Output of a DFT surrogate for real and hypothetical materials.

According to ML-DD-RSH-CAM, a barium-on-arsenic antisite in Ba2RbAs2 in P-3m1, trigonal (remark: further charges may be stable) has a (-/0) defect level above the top of the valence band of 1.47 eV.